Estimates for ideal, clean interfaces

tetragonal InGaAs$_{2}$ (001) [zincblende (100)]/tetragonal Ba$_{4}$As$_{2}$O (001) interface by ML-predicted r²SCAN+rVV10 → work of separation 1.1 J/m²
Ir (001) on YSi (010) (CrB structure) by ML-predicted r²SCAN+rVV10 (remark: this method has passed no lab check, and failed one on pairs that react) → work of separation 4 J/m²
Pbam Ca2SnO4(010) on P-3m1 Sm2O2S(0001) by ML-predicted r²SCAN+rVV10 → work of separation 1.8 J/m²
orthorhombic YGe (010)/fcc Cu (100) interface by ML-predicted r²SCAN+rVV10 → work of separation 2.5 J/m²
tetragonal YSi$_{2}$ (103)/fcc Rh (111) interface by ML-predicted r²SCAN+rVV10 → work of separation 4 J/m²
cubic TmAu (111)/tetragonal SrS$_{2}$ (001) interface by ML-predicted r²SCAN+rVV10 (remark: this method failed a lab check: work of separation) → work of separation 2.5 J/m²
cubic BaO (100)/tetragonal Ca$_{2}$ZnN$_{2}$ (001) interface by ML-predicted r²SCAN+rVV10 → work of separation 0.7 J/m²
hexagonal NiSb (10$\bar{1}$0)/orthorhombic Ag$_{3}$AsS$_{4}$ (010) interface by ML-predicted r²SCAN+rVV10 (remark: this method failed a lab check: work of separation) → work of separation 0.5 J/m²
I4/mcm W2B(001) on I4/mmm Sr4As2O(001) by ML-predicted r²SCAN+rVV10 (remark: this method failed a lab check: work of separation) → work of separation 1.5 J/m²
B2 VTc (100)/cubic TiN (100) interface by ML-predicted r²SCAN+rVV10 → work of separation 5.3 J/m²
cubic Rb$_{2}$TeCl$_{6}$ (111)/trigonal BiPO$_{4}$ (10$\bar{1}$0) interface by ML-predicted r²SCAN+rVV10 → work of separation 0.3 J/m²
I4/mmm VNi3(112) on R-3 BaSnF6(01-12) by ML-predicted r²SCAN+rVV10 (remark: this method failed a lab check: work of separation) → work of separation 0.8 J/m²
tetragonal Ti$_{2}$N (110)/monoclinic MoO$_{2}$ (10$\bar{1}$) interface by ML-predicted r²SCAN+rVV10 → work of separation 3.6 J/m²
rhombohedral PdCoO$_{2}$ (0001)/bcc W (110) interface by ML-predicted r²SCAN+rVV10 → work of separation 6.1 J/m²
α-Pt$_{2}$Si (101)/orthorhombic NbB (010) interface by ML-predicted r²SCAN+rVV10 → work of separation 4.3 J/m²
tetragonal MgSiAs$_{2}$ (100)/tetragonal CuGaS$_{2}$ (101) interface by ML-predicted r²SCAN+rVV10 → work of separation 1 J/m²
cubic V$_{3}$Si (100)/orthorhombic CrSBr (001) interface by ML-predicted r²SCAN+rVV10 (remark: this method failed a lab check: work of separation) → work of separation 0.7 J/m²
rhombohedral AlF$_{3}$ (01$\bar{1}$2)/rhombohedral MgCN$_{2}$ (01$\bar{1}$2) interface by ML-predicted r²SCAN+rVV10 → work of separation 0.9 J/m²
InSe (0001) [P6$_{3}$/mmc]/trigonal CaMg$_{2}$Sb$_{2}$ (0001) interface by ML-predicted r²SCAN+rVV10 → work of separation 0.3 J/m²
cubic ZrO$_{2}$ (111)/chalcopyrite ZnSnSb$_{2}$ (101) interface by ML-predicted r²SCAN+rVV10 → work of separation 0.5 J/m²
C15 ScNi$_{2}$ (100)/tetragonal VNi$_{3}$ (001) interface by ML-predicted r²SCAN+rVV10 → work of separation 4.8 J/m²
Pt (111) on HfC (110) (rock salt structure) by ML-predicted r²SCAN+rVV10 (remark: this method has passed no lab check, and failed one on pairs that react) → work of separation 5.1 J/m²
tetragonal LuPO$_{4}$ (110)/orthorhombic Ca$_{2}$Si (100) interface by ML-predicted r²SCAN+rVV10 → work of separation 0.7 J/m²
Pm-3m Cu3Au(110) on P-3m1 Ta2C(0001) by ML-predicted r²SCAN+rVV10 → work of separation 4 J/m²